KCrW₂O₈ (potassium chromium tungsten oxide) (C2/c, #15) by ML-r2SCAN+U shifted to the HSE06 gap => birefringence at 589 nm 0.07
NaSrAlF6 (P42nm) by ML-r2SCAN+U shifted to the HSE06 gap => birefringence at 589 nm 0.010